Estimates, from a fitted model

# ML-estimated highest optical mode frequency [wavenumbers]; ML-estimated mean atomic volume [Å³]; ML-estimated bulk modulus [GPa]; ML-estimated point of fusion [K]
RbKPtC2 | 1800, 25.1, 36.7, 1170
Y3CrO6 | 670, 12.92, 167, 2601
MgLaSi | 330, 24.7, 60, 1578
Mg₀.₆₆Zn₀.₃₄Se | 310, 24.7, 55, 1542
Ag₂ZnO₂ | 570, 13.83, 102, 1135
K₀.₉₈Ca₀.₀₂PdMn₀.₀₂Zn₀.₀₁S₁.₉₈ | 400, 23.9, 26.6, 978
CdH₂S₂ | 2700, 18.09, 18.7, 694
NaFePHO5 | 2200, 10.41, 78, 1045
ZnMg₂F₆ | 550, 11.06, 98, 1350
CuYbRbO₃ | 610, 15.05, 75, 1657
K2PtN2 | 1000, 20.3, 38.2, 954
Sn₂Mg | 170, 25.5, 42.1, 654
NdEu4Ga3O12 | 690, 12.97, 154, 1988
CuIn2S4 (space group P-3m1) | 360, 21.4, 54, 1186
K₂C₃Cl₁₄ | 1000, 26.1, 8.6, 299
BaH₂Se₂ | 2400, 24.0, 19.0, 784